Predictions of a model fitted to DFT for materials that may not exist (not calculations).

compound  symmetry  system  functional  remark  result
Ga7AlO12  P-1  oxygen vacancy defect, under the most favorable growth conditions for the defect  ML-r²SCAN with HSE06 band edges  further charges may be stable  E_form (EF at midgap) 0.34 eV
Sr3W2O9  C2/c  N on O's site, in the growth that favours it most  ML-r²SCAN with HSE06 band edges  further charges may be stable  E_form (EF at midgap) 1.87 eV
Mg2ZnTe3  Cc  magnesium vacancy defect, under the most favorable growth conditions for the defect  ML-r²SCAN+rVV10 with HSE06 band edges  further charges may be stable  E_form (EF at midgap) 1.05 eV
Ca5Bi2I4  P2/m  hydrogen interstitial  an ML model of the study of a defect (r²SCAN+rVV10, against HSE06's band edges)  further charges may be stable  E_form (mid-gap Fermi level, growth conditions favoring the defect) 0.94 eV
BaIn2O4  P2_1/c  yttrium incorporated on the indium sublattice, under the most favorable growth conditions for the defect  ML-r²SCAN with HSE06 band edges  further charges may be stable  E_form (EF at midgap) 0.17 eV
YSc3O6  Ia-3  N on O's site, in the growth that favours it most  ML-r²SCAN with HSE06 band edges  further charges may be stable  E_form (EF at midgap) 1.77 eV
Ga6Al7Sb13  R3  silver interstitial  an ML model of the study of a defect (r²SCAN+rVV10, against HSE06's band edges)  further charges may be stable  E_form (mid-gap Fermi level, growth conditions favoring the defect) 1.38 eV
In3AlSb4  P-43m  Zn on Al's site, in the growth that favours it most  ML-r²SCAN+rVV10 with HSE06 band edges  further charges may be stable  E_form (EF at midgap) 0.01 eV